# Output of a DFT surrogate for real and hypothetical materials (not calculations)

crystal & space group & functional & remark & highest zone-center phonon frequency [cm-1] \\
\hline
Li4Y4Zr3GeO16 & Pnma & ML-r2SCAN & without LO-TO splitting & 797 \\
PNF2 & Cmc21 & ML-r2SCAN+rVV10 & without LO-TO splitting & 1395 \\
Lu$_{3}$Si$_{4}$ & Cmcm, orthorhombic & ML-r2SCAN & without LO-TO splitting & 409 \\
Ti$_{4}$Fe$_{8}$CoGe$_{3}$ & Fm-3m, cubic & ML-r2SCAN & without LO-TO splitting & 318 \\
Sr$_{2}$SnSe$_{3}$F$_{2}$ & Pnma, orthorhombic & ML-r2SCAN & without LO-TO splitting & 336 \\
CaGe$_{4}$O$_{9}$ & C2, monoclinic & ML-r2SCANh & without LO-TO splitting & 923 \\
Cd$_{3}$Ta$_{2}$O$_{8}$ & I4$_{1}$/a, tetragonal & ML-r2SCAN+U & without LO-TO splitting & 835 \\
double perovskite La$_{2}$MgMnO$_{6}$ & - & ML-r2SCAN+U & without LO-TO splitting & 698 \\
YLF & I4$_{1}$/a, tetragonal & ML-r2SCAN0 & without LO-TO splitting & 522 \\
CaP$_{6}$N$_{12}$H$_{4}$ & Cmce, orthorhombic & ML-r2SCAN & without LO-TO splitting & 3427 \\
AlTl$_{2}$GaNi$_{2}$S$_{7}$ & C2, monoclinic & ML-r2SCAN+rVV10 & without LO-TO splitting & 451 \\
BaNb$_{4}$CdO$_{12}$ & P-31m, trigonal & ML-r2SCAN & without LO-TO splitting & 828 \\
MgSb2Te2 & R-3m & ML-r2SCAN+rVV10 & without LO-TO splitting & 225 \\
AgGaSnS4 & I-4 & ML-r2SCAN & without LO-TO splitting & 365 \\
Sm$_{2}$YAu$_{3}$Sb$_{4}$ & I-42d, tetragonal & ML-r2SCAN & without LO-TO splitting & 178 \\
sodium aluminium diphosphate & C2, monoclinic & ML-r2SCAN+U & without LO-TO splitting & 1197 \\